Within ML-r2SCAN+rVV10, Fm-3m BaSe(100) on P42/mnm MgF2(110) is found to have an interface dipole of -0.96 eV.